Approximate values from a learned model for real and hypothetical materials:

When Sc4SiRh2 (I4/mcm) is calculated with ML-r2SCAN, the estimated energy band gap is 0.0 eV.
When MnAl3N4 (P-4m2) is calculated with ML-r2SCAN, the compression modulus is 198 GPa.
When Ag3 Rb6 Sb1 Ta2 Te12 (Cc) is calculated with ML-r2SCAN+rVV10, the modulus of rigidity is 6 GPa.
We ran ML-r2SCAN on the (0001) surface of Ba3 Mg4 O9 (R-3m) (from the bulk band edges) and found that its ionisation energy is 3.0 eV.
When Ca0.5Pb0.5Sn0.75Ti0.25O3/Sr0.5Pb0.5Zr0.25Ti0.75O3 on SrTiO3(001) is calculated with an ML model of a dielectric-dependent hybrid + SOC (remark: this method failed a lab check), the conduction band step from the first layer to the second layer is -1.1 eV.
When P6_3/mmc Mg(10-10) on F-43m InP(111)B, coincidence cell 3 is calculated with ML-r2SCAN+rVV10 (remark: this method failed a lab check), the separation work is 1.6 J m⁻².
When the (0001) surface of Ge1 O1 Sm1 (R-3m) is calculated with ML-r2SCAN (remark: 4f levels left out), the ionisation energy is 3.0 eV.
We ran ML-r2SCAN on crystalline HfTi deposited on amorphous HfO2, interfacial oxygen 4.5 nm⁻² (remark: a learned potential made the glass; this method failed a lab check) and found that its EWF is 3.6 eV.
We ran ML-r2SCAN on the (001) surface of Ag1 La3 Pt1 (P-1) and found that its ΔE_ads(NH3) at the r²SCAN level is -0.9 eV.
We ran ML-r2SCAN+rVV10 on glassy In₂O₃-SnO₂-SiO₂ (molar ratio 37:43.8:19.2) (remark: a learned potential made the glass) and found that its elastic modulus (E) is 107 GPa.
We ran ML-r2SCAN+rVV10 with HSE06 band edges on monolayer MoSe2 on Rh(111) (remark: this method failed a lab check) and found that its Ec − EF at the interface is 0.9 eV.
When amorphous Co59Zn24Ga9P8 is calculated with ML-r2SCAN (remark: a learned potential made the glass), the energy of formation is 0.0 eV/atom.